We used a machine-learned model to estimate what the named method would give for every value below; these are not calculations or measurements. Some random noise has been added.

In ML-r²SCAN+rVV10, the relaxed film-substrate work of separation associated with the Ag(111)/Ca-terminated CaTiO3(010) interface with chlorine at a dose of 1.2e15 cm^-2 (remark: this method failed a lab check: a work of adhesion's change between two substrates) is 1.25 J/m^2.
Result for RuAl(110) in contact with SrHfO3(001) across an interface containing 12.8 atoms of aluminum per square nanometre (remark: not checked against measurements), ML-r²SCAN level, relaxed separation energy per unit area: 1.5 J/m^2.
This section concerns the TiN(001)/Ti-terminated Ti3SiC2(0001) interface with carbon at a coverage of 1/3 ML (remark: this method has passed no lab check, and failed one on pairs that react), whose relaxed separation energy per unit area in ML-r²SCAN+rVV10 is about 2.0 J/m^2.
If ML-r²SCAN+rVV10 is used for Ru(0001) on RuO2(101) with chromium at 8.2 atoms per nm² between them (remark: this method has passed no lab check, and failed one on pairs that react), the resulting work of separation is 3.4 J/m^2.
Question: For Ca(111)/B-terminated W2B(001) with 11.4 atoms/nm² of oxygen between film and substrate (remark: not checked against measurements), what is the impurity-modified work of separation in ML-r²SCAN? Answer: 0.1 J/m^2.
The ML-r²SCAN functional places the work of separation (relaxed separated slabs minus the joined interface, per unit area, with the impurity on its preferred side) for the interface between Sn(100) and ZnWO4(010) containing 5.5e14 atoms/cm² of nitrogen (remark: not checked against measurements) at about 0.4 J/m^2.
For the relaxed interfacial work of separation for Co(0001) on Y2O3(110) with a sheet density of 1.1e15 chromium atoms per cm² where the two meet (remark: not checked against measurements), the ML-r²SCAN value is about 1.9 J/m^2.
Entry for the Sb(0001)/Ni2Si(100) stack with 1.1e15 atoms/cm² of hydrogen between the layers (remark: this method has passed no lab check, and failed one on pairs that react): ML-r²SCAN+rVV10 interfacial work of separation (both surfaces relaxed, impurity retained by the one that binds it more strongly) = 0.91 J/m^2.
This section concerns the Cu3Au(111)/IrO2(101) boundary decorated with 9.2e14 oxygen atoms per square centimetre (remark: not checked against measurements), whose work of separation after relaxation in ML-r²SCAN is 1.77 J/m^2.
Result for the NiAl(110)/HfN(001) stack with fluorine at a dose of 1.2e15 cm^-2 between the layers (remark: this method has passed no lab check, and failed one on pairs that react), ML-r²SCAN+rVV10 level, relaxed interfacial work of separation: about 0.9 J/m^2.
For a system consisting of the Mo(110)/KCl(001) junction incorporating 0.75 ML of boron (remark: not checked against measurements), the ML-r²SCAN relaxed interfacial work of separation is 0.3 J/m^2.
ML-r²SCAN relaxed interfacial work of separation for the Zn(0001)-on-Al-terminated Ti2AlC(0001) interface carrying 0.44 ML of chlorine (remark: not checked against measurements): 0.0 J/m^2.
Our ML-r²SCAN estimate of the interfacial work of separation for the In(101)/B-terminated TaB2(0001) interface with 1.2e15 atoms/cm² of fluorine (remark: not checked against measurements) is 0.2 J/m^2.
The table lists the ML-r²SCAN+rVV10 relaxed separation work for an overlayer of TiN(001) on NaCl(001) with chlorine impurities at 3.9e14 cm⁻² at the buried interface (remark: this method failed a lab check: a work of adhesion's change between two substrates) as 0.2 J/m^2.
With ML-r²SCAN+rVV10, the relaxed work of separation (impurity left on the energetically preferred surface) for bixbyite-type In2O3(110) covered first with zirconium at an areal density of 8.3 nm^-2 and then with Ni(001) (remark: this method failed a lab check: a work of adhesion's change between two substrates) is 3.5 J/m^2.
Turning to Sb(0001) deposited over 8.8e14 atoms/cm² of zirconium on B-terminated HfB2(0001) (remark: this method has passed no lab check, and failed one on pairs that react), the ML-r²SCAN+rVV10 relaxed adhesion energy (work per area to split the interface, minimized over which surface keeps the impurity) amounts to 3.26 J/m^2.
